| Compound | Functional | Density ρ [g/cm3] |
|---|---|---|
| amorphous Si₀.₉₅Sc₀.₀₅O₁.₅₃₆N₀.₂₉₃ | an ML model of a learned potential | 2.42 |
| amorphous Si₀.₆₃Al₀.₃₇O₁.₆₈₂N₀.₀₈₉ | an ML model of a learned potential | 2.44 |
| amorphous As₉Ge₈Te₈₃ | an ML model of a learned potential | 5.58 |
| amorphous Te₂₃Si₂₃S₅₄ | an ML model of a learned potential | 2.64 |